Estimated by a model fitted to DFT

| Crystal | Theory | Remark | Separation work [J/m^2] |
|---|---|---|---|
| RbTmO2 (10-14)/LiTa3O8 (110) stack | estimated r²SCAN+rVV10 | - | 0.7 |
| TiO2 (112) [I41/amd]/Rb2S (110) stack | estimated r²SCAN+rVV10 | - | 0.6 |
| I-42d CuInSe2(110) on P213 OsSi(110) | estimated r²SCAN+rVV10 | - | 1.5 |
| WSi2 (101)/ZrN (100) stack | estimated r²SCAN+rVV10 | - | 2.4 |
| trigonal SiO2 (10-11)/Ag2O (100) stack | estimated r²SCAN+rVV10 | - | 1.9 |
| Zr3Al3C5 (0001)/SrAgP (10-12) stack | estimated r²SCAN+rVV10 | this method failed a lab check: work of separation | 1.6 |
| Pnma PtSi(011) on P63/mmc Ti3AlC2(0001) | estimated r²SCAN+rVV10 | - | 4 |
| YbHg (100)/Zr3GeO8 (001) stack | estimated r²SCAN+rVV10 | this method failed a lab check: work of separation | 3.4 |